Surrogate-model predictions

Task: estimate the ML-predicted r²SCAN+rVV10 result for Sr2Ta2O7(010) covered by RbGeI3(100).
Answer: work of separation 0.38 J/m²

Task: estimate the ML-predicted r²SCAN+rVV10 result for SrBi2O4(100) covered by Nb5Si3(110) (remark: this method failed a lab check: work of separation).
Answer: work of separation 1.62 J/m²

Q: What does ML-predicted r²SCAN+rVV10 give for HfMo2(100) covered by Ba3SnO(100)?
A: The work of separation is 2.58 J/m².

Task: estimate the ML-predicted r²SCAN+rVV10 result for P-3m1 CaCd2P2(0001) on R-3m Ba3V2O8(0001).
Answer: work of separation 0.49 J/m²

Task: estimate the ML-predicted r²SCAN+rVV10 result for cubic ZrO2(111) covered by PdCu3(100) (remark: this method failed a lab check: work of separation).
Answer: work of separation 1.13 J/m²

Task: estimate the ML-predicted r²SCAN+rVV10 result for Ca(111) deposited on HfSi2(111) (remark: this method has passed no lab check, and failed one on pairs that react).
Answer: work of separation 2.29 J/m²

Q: What does ML-predicted r²SCAN+rVV10 give for hexagonal BN(0001) covered by HfRu(110) (remark: this method failed a lab check: work of separation)?
A: The work of separation is 0.69 J/m².

Task: estimate the ML-predicted r²SCAN+rVV10 result for UO3(110) covered by Ag3PO4(110).
Answer: work of separation 0.82 J/m²

Task: estimate the ML-predicted r²SCAN+rVV10 result for Pm-3n Mo3Ga(110) on Fd-3m ZnGa2O4(110) (remark: this method failed a lab check: work of separation).
Answer: work of separation 2.47 J/m²

Task: estimate the ML-predicted r²SCAN+rVV10 result for ZrS2(0001) covered by rhombohedral Ga2O3(0001).
Answer: work of separation 0.4 J/m²

Q: What does ML-predicted r²SCAN+rVV10 give for Pb2OClF(010) covered by SiGe(110)?
A: The work of separation is 0.74 J/m².

Task: estimate the ML-predicted r²SCAN+rVV10 result for P6/mmm TiB2(0001) on Pnma CaTiO3(100) (remark: this method failed a lab check: work of separation).
Answer: work of separation 3.17 J/m²